Values estimated by a neural network for known or invented materials

compound	symmetry	case	method	result
Sm₂Fe₇CuH₆O₂₄	#204	-	ML-r2SCAN+U	B/G 1.98
P₃Sb	#164	-	ML-r2SCAN+rVV10	B/G 1.48
Sr₆YCr(FeO₃)₆	#2	-	ML-r2SCAN+U and HSE06	reflectance R (hν < Eg) 0.132
Na₄Ag₂Te₃O₆	#18	-	ML-r2SCAN+rVV10	Young modulus 48.2 GPa
V₅Co₆Ta	#71	-	ML-DFT-r2SCAN	formation enthalpy with spin-orbit coupling -0.14 eV atom⁻¹
Sr5(PO4)3Br	P63/m	-	ML-DFT-r2SCAN	electron mass m* in the basal (ab) plane 0.49 m0
Ag₂CSrS₄	#82	at T = 300 K	ML-DFT-r2SCAN	lattice thermal conductivity along [001] 0.47 W/m-K
K₂CeSi₃O₉	#176	-	ML-r2SCAN shifted to the HSE06 gap	RI at 589 nm (along c) 1.68